Surrogate-model predictions for real and hypothetical materials:

Li3Y2OGe4 [P-4m2, no. 115] by ML-r²SCAN -> cohesion energy 4.2 eV/atom
Ru4YSb12 [Im-3, no. 204] by ML-r²SCAN -> cohesion energy 3.9 eV/atom